Predictions of a model fitted to DFT for possibly hypothetical materials (not calculations)

rubidium ytterbium bismuth phosphide (Rb<sub>4</sub>Yb<sub>4</sub>BiP<sub>3</sub>) in #129; ML-r2SCAN+rVV10; total DOS at the Fermi energy calculated with SOC: 1.60 per eV per atom
Zr<sub>2</sub>AsIn<sub>2</sub> in #166; ML-r2SCAN+rVV10; total DOS at the Fermi energy calculated with SOC: 0.470 per eV per atom
RaYHg2Te4 in P2/m; ML-r2SCAN+rVV10; total DOS at the Fermi energy calculated with SOC: 0.239 per eV per atom
NbTi4Co5 in P4/mmm; ML-DFT (r2SCAN); total DOS at the Fermi energy calculated with SOC: 0.554 per eV per atom